Machine-learning estimates for materials that may not exist (not calculations)

## cubic LaScO3 (lanthanum scandate) [Pm-3m], O vacancy hopping, ion charge: -2, path: the easiest
ML-HSE06 on a learned potential's paths results
migration barrier: 0.37 eV

## tetragonal SnGa2MgN4 [I-42m], interstitial Mg (Mg_i) diffusion, ion charge: 2, path: the easiest
ML-HSE06 on a learned potential's paths results
migration barrier: 2.12 eV

## pyrochlore cadmium pyrotantalate, Cd vacancy hopping, ion charge: 2, path: the easiest
ML-HSE06 on a learned potential's paths results
migration barrier: 1.58 eV

## rhombohedral AuCoO2 [R-3m], Au vacancy hopping, ion charge: 3, path: the easiest
ML-r²SCAN on a learned potential's paths results
migration barrier: 1.35 eV